compound	theory	remark	result
InAs0.875Sb0.125/In0.625Ga0.375As0.375P0.625 on InP(001)	ML-HSE06 + SOC	this method failed a lab check	electron barrier from InAs₀.₈₇₅Sb₀.₁₂₅ into In₀.₆₂₅Ga₀.₃₇₅As₀.₃₇₅P₀.₆₂₅ 0.39 eV
In0.0625Al0.125Ga0.8125As/In0.6875Al0.3125P on AlSb(110)	ML-HSE06 + SOC	this method failed a lab check	electron barrier from In₀.₀₆₂₅Al₀.₁₂₅Ga₀.₈₁₂₅As into In₀.₆₈₇₅Al₀.₃₁₂₅P 0.52 eV
MgSe₀.₇₅Te₀.₂₅–Zn₀.₇₅Mg₀.₂₅S₀.₁₂₅Te₀.₈₇₅ heterointerface (substrate: Al₀.₃₇₅Ga₀.₆₂₅Sb(110))	ML-HSE06 + SOC	this method failed a lab check	electron barrier from MgSe₀.₇₅Te₀.₂₅ into Zn₀.₇₅Mg₀.₂₅S₀.₁₂₅Te₀.₈₇₅ 0.09 eV
In₀.₁₈₇₅Ga₀.₈₁₂₅As₀.₆₂₅Sb₀.₃₇₅–In₀.₈₇₅Ga₀.₁₂₅As₀.₄₃₇₅P₀.₅₆₂₅ heterointerface (substrate: InP(001))	ML-HSE06 + SOC	this method failed a lab check	electron barrier from In₀.₁₈₇₅Ga₀.₈₁₂₅As₀.₆₂₅Sb₀.₃₇₅ into In₀.₈₇₅Ga₀.₁₂₅As₀.₄₃₇₅P₀.₅₆₂₅ -0.16 eV
Hg₀.₆₈₇₅Mg₀.₃₁₂₅S–Hg₀.₅Cd₀.₅S heterointerface (substrate: GaAs(001))	ML-HSE06 + SOC	this method failed a lab check	electron barrier from Hg₀.₆₈₇₅Mg₀.₃₁₂₅S into Hg₀.₅Cd₀.₅S -0.12 eV
In₀.₅₆₂₅Al₀.₄₃₇₅As₀.₈₇₅Sb₀.₁₂₅–AlSb heterointerface (substrate: In₀.₈₇₅Al₀.₁₂₅As(001))	ML-HSE06 + SOC	this method failed a lab check	electron barrier from In₀.₅₆₂₅Al₀.₄₃₇₅As₀.₈₇₅Sb₀.₁₂₅ into AlSb 0.76 eV
In₀.₂₅Ga₀.₇₅As₀.₆₂₅Sb₀.₃₇₅–GaAs₀.₈₇₅Sb₀.₁₂₅ heterointerface (substrate: AlAs₀.₆₈₇₅Sb₀.₃₁₂₅(001))	ML-HSE06 + SOC	this method failed a lab check	electron barrier from In₀.₂₅Ga₀.₇₅As₀.₆₂₅Sb₀.₃₇₅ into GaAs₀.₈₇₅Sb₀.₁₂₅ -0.04 eV
Si₀.₉₃₇₅Ge₀.₀₆₂₅–In₀.₂₅Al₀.₅₆₂₅Ga₀.₁₈₇₅As heterointerface (substrate: Si₀.₅₉₃₇₅Ge₀.₄₀₆₂₅(110))	ML-HSE06 + SOC	this method failed a lab check	electron barrier from Si₀.₉₃₇₅Ge₀.₀₆₂₅ into In₀.₂₅Al₀.₅₆₂₅Ga₀.₁₈₇₅As 0.25 eV
Si₀.₉₃₇₅Ge₀.₀₆₂₅–Al₀.₄₃₇₅Ga₀.₅₆₂₅Sb heterointerface (substrate: In₀.₂₅Ga₀.₇₅As(110))	ML-HSE06 + SOC	this method failed a lab check	electron barrier from Si₀.₉₃₇₅Ge₀.₀₆₂₅ into Al₀.₄₃₇₅Ga₀.₅₆₂₅Sb 0.42 eV
Hg₀.₁₈₇₅Cd₀.₈₁₂₅S–In₀.₅₆₂₅Al₀.₄₃₇₅As heterointerface (substrate: InP(001))	ML-HSE06 + SOC	this method failed a lab check	electron barrier from Hg₀.₁₈₇₅Cd₀.₈₁₂₅S into In₀.₅₆₂₅Al₀.₄₃₇₅As 0.59 eV
MgSe–Al₀.₀₆₂₅Ga₀.₉₃₇₅As₀.₆₂₅Sb₀.₃₇₅ heterointerface (substrate: InAs(001))	ML-HSE06 + SOC	this method failed a lab check	electron barrier from MgSe into Al₀.₀₆₂₅Ga₀.₉₃₇₅As₀.₆₂₅Sb₀.₃₇₅ -0.73 eV
In0.3125Al0.6875As0.5625Sb0.4375/In0.8125Ga0.1875As on InP(001)	ML-HSE06 + SOC	this method failed a lab check	electron barrier from In₀.₃₁₂₅Al₀.₆₈₇₅As₀.₅₆₂₅Sb₀.₄₃₇₅ into In₀.₈₁₂₅Ga₀.₁₈₇₅As -1.10 eV
In₀.₂₅Ga₀.₇₅As–Al₀.₁₂₅Ga₀.₈₇₅As₀.₆₂₅Sb₀.₃₇₅ heterointerface (substrate: InP(001))	ML-HSE06 + SOC	this method failed a lab check	electron barrier from In₀.₂₅Ga₀.₇₅As into Al₀.₁₂₅Ga₀.₈₇₅As₀.₆₂₅Sb₀.₃₇₅ 0.41 eV
InAs₀.₈₇₅Sb₀.₁₂₅–Al₀.₉₃₇₅Ga₀.₀₆₂₅Sb heterointerface (substrate: GaSb(110))	ML-HSE06 + SOC	this method failed a lab check	electron barrier from InAs₀.₈₇₅Sb₀.₁₂₅ into Al₀.₉₃₇₅Ga₀.₀₆₂₅Sb 1.38 eV
In0.5625Ga0.4375As/In0.375Al0.625As on In0.625Al0.375As(001)	ML-HSE06 + SOC	this method failed a lab check	electron barrier from In₀.₅₆₂₅Ga₀.₄₃₇₅As into In₀.₃₇₅Al₀.₆₂₅As 0.72 eV
Si0.9375Ge0.03125Sn0.03125/Ge on Si(001)	ML-HSE06 + SOC	this method failed a lab check	electron barrier from Si₀.₉₃₇₅Ge₀.₀₃₁₂₅Sn₀.₀₃₁₂₅ into Ge 0.40 eV
Si₀.₆₂₅Ge₀.₃₇₅–Ge₀.₉₆₈₇₅Sn₀.₀₃₁₂₅ heterointerface (substrate: Si(001))	ML-HSE06 + SOC	this method failed a lab check	electron barrier from Si₀.₆₂₅Ge₀.₃₇₅ into Ge₀.₉₆₈₇₅Sn₀.₀₃₁₂₅ 0.23 eV
InAs–In₀.₇₅Ga₀.₂₅P heterointerface (substrate: GaAs(110))	ML-HSE06 + SOC	this method failed a lab check	electron barrier from InAs into In₀.₇₅Ga₀.₂₅P 0.60 eV
In₀.₅Ga₀.₅P–In₀.₃₇₅Al₀.₅Ga₀.₁₂₅P heterointerface (substrate: Si(001))	ML-HSE06 + SOC	this method failed a lab check	electron barrier from In₀.₅Ga₀.₅P into In₀.₃₇₅Al₀.₅Ga₀.₁₂₅P -0.10 eV
GaAs₀.₁₂₅P₀.₈₇₅–Al₀.₂₅Ga₀.₇₅As₀.₈₁₂₅Sb₀.₁₈₇₅ heterointerface (substrate: GaAs₀.₅₆₂₅P₀.₄₃₇₅(110))	ML-HSE06 + SOC	this method failed a lab check	electron barrier from GaAs₀.₁₂₅P₀.₈₇₅ into Al₀.₂₅Ga₀.₇₅As₀.₈₁₂₅Sb₀.₁₈₇₅ -0.18 eV
Al0.3125Ga0.6875Sb/In0.375Ga0.625Sb on GaSb(001)	ML-HSE06 + SOC	this method failed a lab check	electron barrier from Al₀.₃₁₂₅Ga₀.₆₈₇₅Sb into In₀.₃₇₅Ga₀.₆₂₅Sb -0.39 eV
GaSb–Zn₀.₈₁₂₅Cd₀.₁₈₇₅Te heterointerface (substrate: Zn₀.₃₇₅Cd₀.₆₂₅Te(001))	ML-HSE06 + SOC	this method failed a lab check	electron barrier from GaSb into Zn₀.₈₁₂₅Cd₀.₁₈₇₅Te 0.58 eV
Si₀.₀₃₁₂₅Ge₀.₉₆₈₇₅–Zn₀.₀₆₂₅Hg₀.₉₃₇₅Te heterointerface (substrate: Si₀.₅Ge₀.₅(001))	ML-HSE06 + SOC	this method failed a lab check	electron barrier from Si₀.₀₃₁₂₅Ge₀.₉₆₈₇₅ into Zn₀.₀₆₂₅Hg₀.₉₃₇₅Te -0.67 eV
In₀.₇₅Ga₀.₂₅As–In₀.₁₂₅Al₀.₇₅Ga₀.₁₂₅As₀.₆₂₅Sb₀.₃₇₅ heterointerface (substrate: InP(001))	ML-HSE06 + SOC	this method failed a lab check	electron barrier from In₀.₇₅Ga₀.₂₅As into In₀.₁₂₅Al₀.₇₅Ga₀.₁₂₅As₀.₆₂₅Sb₀.₃₇₅ 1.10 eV
Si₀.₈₁₂₅Ge₀.₁₈₇₅–Zn₀.₃₁₂₅Cd₀.₆₈₇₅S heterointerface (substrate: GaAs(110))	ML-HSE06 + SOC	this method failed a lab check	electron barrier from Si₀.₈₁₂₅Ge₀.₁₈₇₅ into Zn₀.₃₁₂₅Cd₀.₆₈₇₅S -0.17 eV
In₀.₈₇₅Ga₀.₁₂₅Sb–In₀.₈₁₂₅Ga₀.₁₈₇₅As heterointerface (substrate: InSb(001))	ML-HSE06 + SOC	this method failed a lab check	electron barrier from In₀.₈₇₅Ga₀.₁₂₅Sb into In₀.₈₁₂₅Ga₀.₁₈₇₅As -0.72 eV
AlP0.25Sb0.75/In0.1875Ga0.8125Sb on InAs(001)	ML-HSE06 + SOC	this method failed a lab check	electron barrier from AlP₀.₂₅Sb₀.₇₅ into In₀.₁₈₇₅Ga₀.₈₁₂₅Sb -0.17 eV
AlAs₀.₃₇₅Sb₀.₆₂₅–GaP₀.₄₃₇₅Sb₀.₅₆₂₅ heterointerface (substrate: InP(001))	ML-HSE06 + SOC	this method failed a lab check	electron barrier from AlAs₀.₃₇₅Sb₀.₆₂₅ into GaP₀.₄₃₇₅Sb₀.₅₆₂₅ -0.12 eV
InAs₀.₅₆₂₅P₀.₄₃₇₅–In₀.₅Al₀.₅As heterointerface (substrate: In₀.₅₆₂₅Al₀.₀₆₂₅Ga₀.₃₇₅As(001))	ML-HSE06 + SOC	this method failed a lab check	electron barrier from InAs₀.₅₆₂₅P₀.₄₃₇₅ into In₀.₅Al₀.₅As 0.48 eV
MgS₀.₈₇₅Te₀.₁₂₅–InAs₀.₆₂₅P₀.₃₇₅ heterointerface (substrate: InAs(001))	ML-HSE06 + SOC	this method failed a lab check	electron barrier from MgS₀.₈₇₅Te₀.₁₂₅ into InAs₀.₆₂₅P₀.₃₇₅ -1.23 eV
Al₀.₇₅Ga₀.₂₅As–In₀.₁₈₇₅Al₀.₈₁₂₅As₀.₃₁₂₅P₀.₆₈₇₅ heterointerface (substrate: GaAs(001))	ML-HSE06 + SOC	this method failed a lab check	electron barrier from Al₀.₇₅Ga₀.₂₅As into In₀.₁₈₇₅Al₀.₈₁₂₅As₀.₃₁₂₅P₀.₆₈₇₅ -0.28 eV
In₀.₇₅Ga₀.₂₅As–In₀.₆₂₅Al₀.₃₇₅As₀.₄₃₇₅P₀.₅₆₂₅ heterointerface (substrate: GaP(001))	ML-HSE06 + SOC	this method failed a lab check	electron barrier from In₀.₇₅Ga₀.₂₅As into In₀.₆₂₅Al₀.₃₇₅As₀.₄₃₇₅P₀.₅₆₂₅ 0.45 eV